orthorhombic IrO6PbY [P212121], for T = 300 K / ML-r2SCAN+U / thermal-conductivity-weighted median phonon lifetime: 11.0 ps
monoclinic RbBaPO4 (rubidium barium orthophosphate) [Pm], for T = 300 K / ML-r2SCAN / thermal-conductivity-weighted median phonon lifetime: 3.94 ps
monoclinic CrHfO4 [P2/c], for T = 300 K / ML-r2SCAN+U / thermal-conductivity-weighted median phonon lifetime: 7.2 ps
tetragonal FMnO3Zn2 [P4/nmm], for T = 300 K / ML-r2SCAN+U / thermal-conductivity-weighted median phonon lifetime: 6.3 ps
orthorhombic GeO7Ta2 [Pnnm], for T = 300 K / ML-r2SCAN+U / thermal-conductivity-weighted median phonon lifetime: 11.9 ps
PtCr2O8 [C2/m], at 300 K / ML-r2SCAN+rVV10 / thermal-conductivity-weighted median phonon lifetime: 6.9 ps
tetragonal As2CrSSe6Sr [I-42m], for T = 300 K / ML-r2SCAN+rVV10 / thermal-conductivity-weighted median phonon lifetime: 3.87 ps
LiSmTe2 [R-3m], at 300 K / ML-r2SCAN+rVV10 / thermal-conductivity-weighted median phonon lifetime: 6.5 ps